Learned estimates of DFT results for materials that may not exist (not simulated directly).

Calculations on C4H5N2Pt3P (P21/c) with ML-r2SCAN+rVV10 shifted to the HSE06 gap yield a linear absorption coefficient (direct transitions, 589 nm) of 0.9 per μm.
With ML-r²SCAN, we obtain for Zr4Ni2Pt5 (P2/m) an energy of the lowest plasmon mode of 13.1 eV.
With ML-r2SCAN+rVV10, we obtain for Pmc21 InGaN2(110) [wurtzite (10-10)] on Pnna GeAsSe(001) a dipole potential step across the interface of 0.27 eV.
With ML-r²SCAN, we obtain for La2Ni2SbP (P-6m2) an Im ε_inter at ħω = 0.75 eV of 17.8.
Calculations on SiPt2Be15 (P3m1) with ML-r²SCAN yield a cohesive energy per atom of 4.33 eV/atom.
Calculations on the (100) surface of Li28Zr17N32 (Cm) (from the bulk band edges) with ML-HSE06 yield a conduction band minimum below the vacuum level of 1.39 eV.
With ML-r²SCAN, we obtain for Yb4Co3Al16 (P4/mmm) an elastic stiffness C33 of 181 GPa.
With ML-r²SCAN, we obtain for InCoP (P-62m) a vm of 2.99 km s⁻¹.